Surrogate-model predictions for materials that may not exist (not first-principles results)

Calculations on NpLa2Tl3Te6 (space group C2/m) with ML-HSE06 hybrid DFT yield an estimated band gap of 1.62 eV. Calculations on ScLuP2 (space group P4/mmm) with ML-HSE06 hybrid DFT yield an estimated band gap of 0.00 eV. Calculations on ordered Cs1.5K0.5ThSe3 (space group C2/m) with ML-DD-r²SCANH with spin-orbit coupling yield an estimated band gap of 3.73 eV. Calculations on Sr10N5Br4H (space group P-1) with ML-HSE06 hybrid DFT yield an estimated band gap of 2.66 eV.